Estimates, from a fitted model

# ML-estimated volume per atom [Å³]; ML-estimated shear modulus [GPa]; ML-estimated formation energy [eV/atom]; ML-estimated θ_D [K]; ML-estimated bulk modulus [GPa]
monoclinic K2Mn2O7 (#15) = 15.80 9.5 -1.53 242 23.2
Tl2CuTi2O6 = 14.61 30.0 -2.15 281 70
Ge14H16SeO2 = 16.11 11.7 -0.05 249 17.2
CdBa2(PO4)2 = 14.16 36.2 -2.89 360 75
CoC6O2N4H5Si = 12.91 12.0 -0.36 339 20.1
Ce4Si4O3.24N6.88Br0.4576Cl0.4224 = 14.65 63 -2.30 448 126
La4AgSbSe8 = 26.4 27.5 -1.68 221 56
Tm6P4PdBr6 = 26.4 20.3 -1.83 202 36.2
Ba2Nd2GeS7 = 25.8 25.4 -2.00 257 48.8
CdAs2Cl4O4 = 20.3 12.1 -1.18 213 20.8
EuMo16O44 = 15.13 27.9 -2.02 342 46.1
CaCdVO4F = 13.38 35.6 -2.66 384 85
TaAl2Pd5 = 14.71 65 -0.73 289 183
Mg2C7S2O7 = 15.84 12.7 -1.06 323 27.3
K3GaC5O11 = 13.78 16.2 -1.72 338 33.6
Na2Lu2Ga3Ge3 = 20.9 28.5 -0.45 237 55
GaP2BrO9 = 14.10 24.2 -1.67 360 29.8
Na3Se2S3 = 23.7 10.2 -0.79 224 20.8
CoCu2Si2 = 12.41 71 -0.22 445 157
K2SiH6RuO8 = 11.10 17.8 -1.62 367 35.7
orthorhombic Rb5H6O2Br2 (#72) = 22.3 7.8 -1.20 175 13.9
HfZnLi2 = 16.64 29.6 -0.14 293 59
BiTeH9C3OF4 = 11.97 6.4 -0.79 197 13.4
Sr4Sc3Cl9O4 = 21.3 22.6 -3.08 284 43.4